ML-r²SCAN with HSE06 band edges predicts that the Ti₂Cu₃/gallium nitride (101̄0) metal-semiconductor junction (remark: this method failed a lab check) has an electron Schottky barrier of 0.58 eV.
ML-r²SCAN with HSE06 band edges predicts that Ru2P on AlGaN2(0001) (remark: this method failed a lab check) has an electron Schottky barrier of 1.71 eV.
ML-r²SCAN with HSE06 band edges gives the Nb₃Ga/gallium phosphide (100) metal-semiconductor junction (remark: this method failed a lab check) an electron Schottky barrier of 1.08 eV.
ML-r²SCAN with HSE06 band edges gives ScIn3 on O-terminated diamond(001) (remark: this method failed a lab check) an electron Schottky barrier of 3.54 eV.
ML-r²SCAN with HSE06 band edges gives V3Si on AlGaAs2(110) (remark: this method failed a lab check) an electron Schottky barrier of 0.76 eV.
ML-r²SCAN with HSE06 band edges predicts that the NbRh/β-Ga₂O₃(001) metal-semiconductor junction (remark: this method failed a lab check) has an electron Schottky barrier of 0.09 eV.
ML-r²SCAN with HSE06 band edges gives the rhenium diboride/cadmium telluride (110) metal-semiconductor junction (remark: this method failed a lab check) an electron Schottky barrier of -0.09 eV.
ML-r²SCAN with HSE06 band edges predicts that the nickel monoaluminide/β-Ga₂O₃(2̄01) metal-semiconductor junction (remark: this method failed a lab check) has an electron Schottky barrier of -0.23 eV.